Estimated by a model fitted to DFT

ML-predicted r2SCAN+rVV10 predicts that hexagonal cadmium (0001) deposited on tetragonal Nb5Te4 (100) has a work of separation of 0.4 J m⁻². ML-predicted r2SCAN+rVV10 predicts that silver (001) bonded to tantalum(V) nitride (110) (remark: this method failed its lab check) has a work of separation of 1.1 J m⁻². ML-predicted r2SCAN+rVV10 gives P63/mmc Cd(10-10) on Pm-3m CuAu3(100) a work of separation of 2.2 J m⁻². ML-predicted r2SCAN+rVV10 gives tetragonal Ca2ZnN2 (001) deposited on tetragonal barium tungstate (001) a work of separation of 0.6 J m⁻². ML-predicted r2SCAN+rVV10 predicts that hexagonal zirconium diboride (10-11) deposited on cubic SiC2N4 (110) (remark: this method failed a lab check: work of separation) has a work of separation of 1.2 J m⁻². ML-predicted r2SCAN+rVV10 gives cubic Pd13Te3 (100) deposited on cubic lanthanum monotelluride (100) a work of separation of 2.3 J m⁻². ML-predicted r2SCAN+rVV10 gives 3C-Ag (111) deposited on B2 HoHg (111) a work of separation of 2 J m⁻². ML-predicted r2SCAN+rVV10 gives P63/mmc Co(0001) on Cmcm YSi(001) a work of separation of 2.8 J m⁻². ML-predicted r2SCAN+rVV10 predicts that hexagonal palladium monotelluride (0001) deposited on rhombohedral alumina (0001) (remark: this method failed a lab check: work of separation) has a work of separation of 1 J m⁻². ML-predicted r2SCAN+rVV10 predicts that orthorhombic Rb2PtS2 (013) deposited on trigonal magnesium iodide (0001) has a work of separation of 0.3 J m⁻². ML-predicted r2SCAN+rVV10 predicts that Fm-3m TaN(100) on C2/c Li3TaO4(001) (remark: this method failed a lab check: work of separation) has a work of separation of 2.1 J m⁻². ML-predicted r2SCAN+rVV10 gives cubic YbHg (100) deposited on bixbyite holmium oxide (110) (remark: this method failed a lab check: work of separation) a work of separation of 1.9 J m⁻². ML-predicted r2SCAN+rVV10 predicts that hexagonal niobium gallium carbide (0001) deposited on orthorhombic IrGe (101) has a work of separation of 4.7 J m⁻². ML-predicted r2SCAN+rVV10 predicts that Pmc21 AlGaN2(100) [wurtzite (11-20)] on Fd-3m MgSc2S4(100) has a work of separation of 1.4 J m⁻². ML-predicted r2SCAN+rVV10 predicts that fcc copper (100) deposited on hexagonal Ru7B3 (0001) has a work of separation of 3.8 J m⁻². ML-predicted r2SCAN+rVV10 predicts that I4/m Zr5Te4(110) on P63/mmc NiSb(10-10) has a work of separation of 1 J m⁻². ML-predicted r2SCAN+rVV10 predicts that hexagonal magnesium diboride (10-11) deposited on cubic trivanadium silicide (100) has a work of separation of 3.4 J m⁻². ML-predicted r2SCAN+rVV10 gives cubic LaNi2 (111) deposited on orthorhombic strontium carbonate (001) (remark: this method failed a lab check: work of separation) a work of separation of 1 J m⁻². ML-predicted r2SCAN+rVV10 gives cubic lanthanum monoselenide (100) deposited on tetragonal BaZrN2 (001) (remark: this method failed a lab check: work of separation) a work of separation of 1.2 J m⁻². ML-predicted r2SCAN+rVV10 gives I4/mcm Hf2Ge(211) on P6/mmm MgB2(0001) a work of separation of 5.3 J m⁻². ML-predicted r2SCAN+rVV10 gives pyrite copper disulfide (110) deposited on β-Co (110) a work of separation of 3.1 J m⁻². ML-predicted r2SCAN+rVV10 gives tetragonal Cr5B3 (001) deposited on cubic Ba3SnO (100) a work of separation of 2.3 J m⁻². ML-predicted r2SCAN+rVV10 gives P63/mmc SrIn2P2(0001) on F-43m BN(110) a work of separation of 1 J m⁻². ML-predicted r2SCAN+rVV10 gives cobalt aluminide (110) bonded to lead(II) oxide (001) (remark: this method failed a lab check: a work of adhesion's change between two substrates) a work of separation of 0.7 J m⁻².